Calculated results with some random noise added

Compound & Space group & System & Functional & Remark & Result \\
\hline
ZrSiO4 & I41/amd & Al on the Si sublattice in the first coordination shell of the Al-on-Si substitution & approximate HSE06 & Al_Si–Al_Si(+2) can rearrange into a lower defect; the host may rearrange around Al_Si–Al_Si(+2); the host may rearrange around Al_Si–Al_Si(+1) & +2/+1 thermodynamic level (from VBM) 0.01 eV \\
Al2O3 & - & Y on Al moving with a neighbouring V_Al carrying total charge -3, θ-phase & approximate HSE06 & - & long-range migration barrier (along [0 1 0]) 2.79 eV \\
monoclinic ZrO2 & - & nearest-neighbour configuration of a single N atom replacing O and Y at a site normally held by Zr & approximate HSE06 & - & transition level above valence band (+1/-2) 1.47 eV \\
wurtzite BeO & - & vacancy-assisted Na on Be sites (with V_Be) in charge state -3 & approximate HSE06 & The guest and the vacancy have formal charges of one sign, so they may repel, and be kept together only by the definition & migration barrier (within the (0 0 1) plane) 1.88 eV \\
rutile SnO2 & - & diffusing Ca interstitials carrying total charge +2 & approximate r2SCAN & - & hopping barrier for long-range diffusion (along [0 0 1]) 0.2 eV \\
wurtzite GaN & - & substitutional As on the N sublattice paired with a C atom occupying a Ga site & approximate HSE06 & As_N–C_Ga(+1) can rearrange into a lower defect; As_N–C_Ga can rearrange into a lower defect & reaction energy gain for As_N(0) + C_Ga(+1) → As_N–C_Ga(+1) 1.53 eV \\
diamond cubic Si & - & substitutional Sn on the Si sublattice paired with an extra, interstitial Fe atom & approximate HSE06 & - & neutral complex dissociation energy 0.18 eV \\
Sc2O3 & Ia-3 & migration of interstitial antimony, bixbyite, charge +5 & approximate HSE06 & r2SCAN's barrier changed by +0.54 eV from the smaller supercell to the larger, so it may not be converged in the cell's size & activation energy for migration (in all three dimensions) 3.04 eV \\
rutile GeO2 & P42/mnm & substitutional As on the Ge site and Si at a site normally held by Ge on neighbouring sites & approximate HSE06 & - & binding energy of the pair in charge state -1 -0.12 eV \\
cubic CdTe & - & P on the Te sublattice with In substituting for Cd as its nearest neighbour & approximate HSE06 & - & charge-conserving binding energy for In_Cd(+1) + P_Te(-1) → In_Cd–P_Te(0) 0.54 eV \\
zinc-blende InP & F-43m & one S atom in place of a host P atom paired with one Sn atom in place of a host In atom at nearest-neighbour distance & approximate HSE06 & - & pair binding energy for a Fermi level at the conduction band's bottom 0.16 eV \\
cubic ZnS & - & one Na atom in place of a host Zn atom and substitutional Cl on the S site on neighbouring sites & approximate HSE06 & - & neutral binding energy 4.16 eV \\